Estimates, from a fitted model

# ML-estimated formation enthalpy [eV/at.]; ML-estimated volume per atom [Å³]; ML-estimated Young's modulus [GPa]; ML-estimated Debye temperature [kelvin]; ML-estimated highest phonon frequency [meV]
cesium cadmium zinc sulfide (Cs6CdZnS5) | -1.28, 35.5, 22, 150, 39
rhenium phosphide (Re7P3) | -0.27, 13.75, 380, 400, 52
bismuth tungsten oxide (Bi26W10O69) | -1.68, 14.09, 110, 280, 120
H2CO3 | -1.22, 9.91, 21, 320, 380
V0.4Fe2.01Al0.36O4 | -2.04, 10.61, 180, 560, 95
Co2TeH2O5 | -1.19, 11.14, 77, 350, 240
ZrRu4 intermetallic | -0.18, 15.16, 280, 370, 30
CdH8Br8O | -0.73, 20.5, 13, 150, 270
Li5TaO5 | -2.58, 9.77, 160, 570, 97
LiAu intermetallic | -0.48, 15.13, 60, 200, 35
Ba2Ta2O7 | -3.31, 14.54, 160, 350, 110
P-1 Co3H8Ag2C8O16 | -0.91, 12.21, 32, 280, 350
yttrium erbium arsenide (Y3ErAs4) | -1.65, 24.1, 130, 330, 26
lutetium gallium oxide (LuGaO3) | -3.11, 11.96, 220, 460, 87
magnesium oxide (MgO2) | -2.08, 9.47, 230, 820, 110
Pd4Mo | -0.09, 14.62, 220, 320, 26